Machine-learning estimates, not calculations

formula	space group	system	method	remark	result
wurtzite GaN	-	In on Ga's site next to Y on Ga's site	ML-HSE06	-	fixed-charge binding energy (q = 0) -0.05 eV
alpha-Al2O3	R-3c	nearest-neighbor pair of a Cl atom at an interstitial site and Zr replacing an Al atom	ML-estimated HSE06	-	binding energy (attraction positive) for Zr_Al(0) + Cl_i(-1) → Zr_Al–Cl_i(-1) 1.1 eV
β-Ga2O3	-	Na at a site normally held by Ga and a single P atom replacing Ga on neighbouring sites	ML-predicted HSE06	-	binding energy associated with Na_Ga(-1) + P_Ga(+2) → Na_Ga–P_Ga(+1) 1.45 eV
4H-SiC	-	nearest-neighbour pair of the H_i defect and a single Ge atom replacing Si	ML-predicted HSE06	shallow levels aren't counted	+1/-1 thermodynamic level (from VBM) 1.85 eV
diamond cubic Si	Fd-3m	Al_Si-Pd_Si complex	ML-HSE06	shallow levels aren't counted	+1/0 charge-state transition energy above the VBM 0.38 eV
monoclinic HfO2	-	nearest-neighbor pair of interstitial N and Ba replacing a Hf atom	ML-predicted HSE06	shallow levels aren't counted	ε(0/-1) above the valence band maximum 2.4 eV
ZrO2	P42/nmc	+6 state of W_int, tetragonal	surrogate r2SCAN	-	energy barrier for diffusion (excluding formation) 2.66 eV
wurtzite AlN	P63mc	Sn_Al-V_Al complex	ML-estimated HSE06	-	complex binding energy, Sn_Al(+1) + v_Al(-3) → Sn_Al–v_Al(-2) 1.86 eV
bixbyite In2O3	Ia-3	Ca_In-S_O pair	ML-predicted HSE06	shallow levels aren't counted	transition level above valence band (+5/+3) 1.11 eV
SiGe	-	diffusing Co interstitials, q = +1, ordered zinc-blende	ML-estimated r2SCAN	-	migration barrier 0.61 eV
diamond	-	Au on C's site next to interstitial C	surrogate HSE06	-	neutral binding energy 4.71 eV
Hf0.5Zr0.5O2 in hafnia's polar orthorhombic form, with Hf and Zr in alternate (001) planes	-	In replacing a Hf atom paired with a Sr_Hf substitution	surrogate HSE06	shallow levels aren't counted	ε(+1/0) above the valence band maximum 0.61 eV